Estimates for ideal, clean interfaces

Compound & Method & Remark & Result \\
\hline
Rh(001)/MoSi-terminated A15-structured Mo$_3$Si(001) & ML-predicted r2SCAN+rVV10 & this method has passed no lab check, and failed one on pairs that react & interfacial cleavage energy 5.08 J m-2 \\
InTe(111)/HfGe$_2$(021) & ML-predicted r2SCAN+rVV10 & - & work of separation (WoS) 1.09 J m-2 \\